# Output of a DFT surrogate for real and hypothetical materials

We ran ML-HSE on non-crystalline SiMgON (27.3 at.% Si, 14.7 at.% Mg, 35.4 at.% O and 22.6 at.% N) (remark: a learned potential made the glass) and found that its predicted band gap including tail states is 4.22 eV.
When C9H13ClN2O6 [Cc] is calculated with ML-r²SCAN+rVV10, the formation energy from the elements is -0.45 eV per atom.